Estimates, from a fitted model

Columns: ML-estimated elastic constant C12 [gigapascals]; ML-estimated fusion temperature [K]; ML-estimated incompressibility [GPa]
LiNdCl4, 23.1 882 36.2
BaCu₂F₈, 26.0 700 28.0
Br₂CaO₆, 19.3 726 30.0
AgBSe₂ (space group I-42d), 62 944 71
Ge₃Rh₅, 156 1618 203
Ge₂O₇Sm₂, 88 1765 139
BiCd (space group F-43m), 31.9 450 35.4
Ge(WO4)2, 54 1356 66
Fe₀.₆₇Mn₀.₃₃, 101 1638 135
Nb₀.₉₇Zr₀.₀₃, 129 2613 170
Mn₀.₈₃₆₃B₂Pd₀.₀₇₂₇, 124 2005 185
TlSc₀.₉₅Sb₀.₀₅S₂, 29.9 1475 53
Cu₀.₉₈Au₀.₀₂ (space group Fm-3m), 123 1309 142
CrFeV (space group Fm-3m), 112 1664 203
Pt₀.₃Ni₀.₇, 176 1695 214
B₂CFe₂Lu, 138 1952 190